{"compound": "cubic Cu₂O (111) covered by tetragonal Mg₂NF (001), coincidence cell 2", "method": "ML-r2SCAN+rVV10 with HSE06 band edges", "valence band step from Cu₂O to Mg₂NF [eV]": -0.7}
{"compound": "AsPSe₃", "space_group": "Ima2, no. 46", "method": "ML-r2SCAN+rVV10", "estimated energy band gap [eV]": 1.5}
{"compound": "Ba₁₃Ca₃Cu₂Te₂S₁₅", "space_group": "I4/mmm, no. 139", "method": "ML-r2SCAN+rVV10", "effective mass of holes [m0]": 1.6}
{"compound": "BaSrGeO4", "space_group": "P31c", "method": "ML-HSE", "estimated energy band gap [eV]": 5.6}
{"compound": "Fm-3m KF(100) on Pnma TiSi(001), fit 4", "method": "ML-r2SCAN+rVV10", "remark": "this method failed a lab check", "interfacial work of separation [J m⁻²]": 0.7}
{"compound": "Ba₂CuHgSnBi", "space_group": "P3m1, no. 156", "system": "(10-13) face", "method": "ML-r2SCAN+rVV10", "surface energy [J m⁻²]": 0.7}
{"compound": "YPtAu₂", "space_group": "Pmmn, no. 59", "method": "ML-r²SCAN", "modulus of rigidity [GPa]": 38}
{"compound": "a-HfAlOxNy (Hf:Al = 74:26, O:N = 92:8)", "method": "ML-r2SCAN+rVV10", "remark": "a learned potential made the glass", "ΔEf [eV/atom]": -3.4}
{"compound": "a-Si₀.₅₆Te₀.₁₉Se₀.₂₅", "method": "ML-r2SCAN+rVV10", "remark": "a learned potential made the glass", "dens. [g/cm3]": 3.5}
{"compound": "Mg₆Zn₉CoBi₈", "space_group": "P3m1, no. 156", "method": "ML-r²SCAN", "compression modulus [GPa]": 50}
{"compound": "Ba2LaInTe5", "space_group": "R3", "method": "ML-r2SCAN+rVV10", "compression modulus [GPa]": 30}
{"compound": "In₀.₉₃₇₅Al₀.₀₆₂₅As₀.₇₅P₀.₂₅/InAs₁₋ₓPₓ (x = 0.5) heterojunction (substrate: InP(110))", "method": "ML-HSE06 + spin-orbit coupling", "remark": "this method failed a lab check", "valence band step from InAs₀.₅P₀.₅ to In₀.₉₃₇₅Al₀.₀₆₂₅As₀.₇₅P₀.₂₅ [eV]": 0.1}